Surrogate-model predictions

Fm-3m Au(110) on Fd-3m LiGa(110) by ML-predicted r2SCAN+rVV10 -> work of separation 2.28 J/m²